Machine-learning estimates, not calculations

{"formula": "diamond (C)", "case": "Mg_C-Mn_i pair", "xc": "surrogate HSE", "remark": "shallow levels aren't counted", "donor level (+/0) above E_v [eV]": 2.31}
{"formula": "m-HfO2", "case": "La_Hf-O_i pair", "xc": "surrogate HSE", "remark": "shallow levels aren't counted", "double donor level (2+/+) above E_v [eV]": 0.45}
{"formula": "4H-SiC", "case": "Sn_C-H_i pair", "xc": "ML-predicted HSE", "remark": "shallow levels aren't counted", "transition level (+/-) above E_v [eV]": 2.01}
{"formula": "sapphire (Al2O3)", "case": "Nb_Al-Va_Al pair", "xc": "ML-predicted HSE", "remark": "shallow levels aren't counted", "acceptor level (0/-) above E_v [eV]": 1.21}
{"formula": "rocksalt MgO", "case": "Ga_O-Sr_Mg pair", "xc": "ML-predicted HSE", "remark": "shallow levels aren't counted", "transition level (3+/+) above E_v [eV]": 2.43}
{"formula": "diamond cubic Si", "case": "Cr_i-Fe_i pair", "xc": "surrogate HSE", "remark": "shallow levels aren't counted", "donor level (+/0) above E_v [eV]": 1.03}
{"formula": "ordered Hf0.5Zr0.5O2", "sg": "Pc, no. 7", "case": "Ag_Zr-Si_Zr pair, long-range-ordered alloy", "xc": "ML-HSE", "remark": "shallow levels aren't counted", "triple acceptor level (2-/3-) above E_v [eV]": 1.91}
{"formula": "wurtzite BeO", "sg": "P6_3mc, no. 186", "case": "Ca_Be-Ca_Be pair", "xc": "estimated HSE", "remark": "shallow levels aren't counted", "transition level (0/2-) above E_v [eV]": 8.8}
{"formula": "cassiterite (SnO2)", "case": "La_Sn-Cu_i pair", "xc": "ML-predicted HSE", "remark": "shallow levels aren't counted", "double donor level (2+/+) above E_v [eV]": 0.58}
{"formula": "wurtzite AlN", "case": "Br_N-Mn_i pair", "xc": "ML-HSE", "remark": "shallow levels aren't counted", "transition level (4+/3+) above E_v [eV]": 1.33}
{"formula": "α-quartz SiO2", "case": "C_O-Zn_Si pair", "xc": "ML-HSE", "remark": "shallow levels aren't counted", "double acceptor level (-/2-) above E_v [eV]": 5.52}
{"formula": "β-Si3N4", "case": "I_N-Sn_Si pair", "xc": "ML-predicted HSE", "remark": "shallow levels aren't counted", "transition level (2+/0) above E_v [eV]": 2.53}
{"formula": "A-La2O3", "case": "C_O-Cl_O pair", "xc": "ML-HSE", "remark": "shallow levels aren't counted", "transition level (7+/5+) above E_v [eV]": 2.44}
{"formula": "zinc-blende SiGe", "sg": "F-43m", "case": "Be on Si's site next to interstitial Mn, an ordered alloy", "xc": "ML-estimated HSE", "remark": "shallow levels aren't counted", "acceptor level (0/-) above E_v [eV]": 0.87}